Surrogate-model predictions

formula	space group	case	method	remark	result
4H-silicon carbide	P6$_3$mc, #186	pair made of phosphorus incorporated on the carbon sublattice and sodium in an interstitial position (P$_{C}$–Na$_{i}$)	ML-HSE06	-	E$_{bind}$ (E$_F$ at the CBM, energy cost of separating the pair) 0.05 eV
α-quartz SiO2	P3221	As on Si's site next to interstitial Cu	ML-predicted HSE06	-	E$_{bind}$ ((As$_{Si}$-Cu$_{i}$)[3+] from As$_{Si}$[+] + Cu$_{i}$[2+], energy cost of separating the pair) -2.2 eV
monoclinic hafnia	P2$_1$/c, #14	pair made of beryllium incorporated on the hafnium sublattice and sodium incorporated on the hafnium sublattice (Be$_{Hf}$–Na$_{Hf}$)	ML-predicted HSE06	shallow levels aren't counted	trap level E$_t$ − E$_v$ (+/0) 0.66 eV
aluminum oxide	C2/m, #12	antimony diffusing interstitially, θ-phase, neutral	ML-estimated HSE06	-	migration barrier 0.27 eV
rhombohedral LaAlO3	R-3c	Fe on La's site next to Ta on La's site	ML-estimated HSE06	shallow levels aren't counted	trap level E$_t$ − E$_v$ (3+/2+) 0.41 eV
GaP	F-43m	Si migration by the interstitial mechanism, zinc-blende, charge -2	estimated HSE06	-	migration barrier 1.09 eV
silicon	-	pair made of substitutional aluminum and manganese in an interstitial position (Al$_{Si}$–Mn$_{i}$)	ML-predicted HSE06	shallow levels aren't counted	trap level E$_t$ − E$_v$ (+/0) 0.88 eV
zinc-blende InP	F-43m	B on In's site next to Mg on In's site	ML-predicted HSE06	-	E$_{bind}$ ((B$_{In}$-Mg$_{In}$)[−] from B$_{In}$[0] + Mg$_{In}$[−], energy cost of separating the pair) 0.02 eV
h-boron nitride	P6$_3$/mmc, #194	pair made of arsenic incorporated on the nitrogen sublattice and nickel in an interstitial position (As$_{N}$–Ni$_{i}$)	surrogate HSE06	shallow levels aren't counted	trap level E$_t$ − E$_v$ (2+/+) 0.75 eV
monoclinic gallium(III) oxide	-	pair made of silicon incorporated on the gallium sublattice and fluorine in an interstitial position (Si$_{Ga}$–F$_{i}$)	estimated HSE06	-	E$_{bind}$ (neutral defects, energy cost of separating the pair) 3.21 eV
gallium nitride	-	pair made of niobium incorporated on the gallium sublattice and beryllium in an interstitial position (Nb$_{Ga}$–Be$_{i}$)	ML-estimated HSE06	-	E$_{bind}$ (E$_F$ at the VBM, energy cost of separating the pair) -1.62 eV
cubic yttria	-	pair made of silicon incorporated on the yttrium sublattice and tellurium incorporated on the oxygen sublattice (Si$_{Y}$–Te$_{O}$)	ML-HSE06	shallow levels aren't counted	trap depth E$_c$ − E$_t$ (+/−) 1.01 eV
2H-molybdenum disulphide	-	pair made of niobium incorporated on the molybdenum sublattice and iron in an interstitial position (Nb$_{Mo}$–Fe$_{i}$)	estimated HSE06	-	E$_{bind}$ (neutral defects, energy cost of separating the pair) 1.8 eV
In2O3	Ia-3	Ga migration by the interstitial mechanism, bixbyite, charge +3	estimated HSE06	-	migration barrier 1.04 eV
cubic boron arsenide	F$\bar{4}$3m, #216	pair made of silicon incorporated on the arsenic sublattice and fluorine in an interstitial position (Si$_{As}$–F$_{i}$)	ML-HSE06	shallow levels aren't counted	trap level E$_t$ − E$_v$ (0/2−) 1.25 eV
2H-WS2	P63/mmc	C on S's site next to Ti on W's site	ML-estimated HSE06	-	E$_{bind}$ ((C$_{S}$-Ti$_{W}$)[−] from C$_{S}$[0] + Ti$_{W}$[−], energy cost of separating the pair) 0.2 eV
rutile tin dioxide	P4$_2$/mnm, #136	pair made of lithium incorporated on the tin sublattice and scandium incorporated on the tin sublattice (Li$_{Sn}$–Sc$_{Sn}$)	ML-HSE06	-	E$_{bind}$ (E$_F$ at the CBM, energy cost of separating the pair) -1.13 eV
alpha-quartz germania	P3$_1$21, #152	pair made of tungsten incorporated on the germanium sublattice and beryllium in an interstitial position (W$_{Ge}$–Be$_{i}$)	estimated HSE06	shallow levels aren't counted	trap level E$_t$ − E$_v$ (2+/0) 4.32 eV
cadmium telluride	-	vanadium diffusing interstitially, +3 charge state	ML-estimated r2SCAN	-	migration barrier 0.95 eV
hexagonal La2O3	P-3m1	Be on La's site next to Zr on La's site	surrogate HSE06	shallow levels aren't counted	trap depth E$_c$ − E$_t$ (0/2−) 0.49 eV
hafnium silicate	I4$_1$/amd, #141	pair made of barium incorporated on the silicon sublattice and carbon incorporated on the oxygen sublattice (Ba$_{Si}$–C$_{O}$)	ML-HSE06	-	E$_{bind}$ (neutral defects, energy cost of separating the pair) 5.52 eV
ordered Hf$_{0.5}$Zr$_{0.5}$O$_2$	Pc, #7	pair made of strontium incorporated on the hafnium sublattice and a hafnium monovacancy (Sr$_{Hf}$–V$_{Hf}$), long-range-ordered alloy	surrogate HSE06	-	E$_{bind}$ ((Sr$_{Hf}$-V$_{Hf}$)[0] from Sr$_{Hf}$[0] + V$_{Hf}$[0], energy cost of separating the pair) 1.74 eV
zinc-blende GaAs	F-43m	F on As's site next to Ga on As's site	ML-estimated HSE06	-	E$_{bind}$ ((F$_{As}$-Ga$_{As}$)[2+] from F$_{As}$[2+] + Ga$_{As}$[0], energy cost of separating the pair) 0.53 eV
magnesium oxide	-	pair made of boron incorporated on the magnesium sublattice and manganese in an interstitial position (B$_{Mg}$–Mn$_{i}$)	surrogate HSE06	shallow levels aren't counted	trap level E$_t$ − E$_v$ (2+/+) 4.19 eV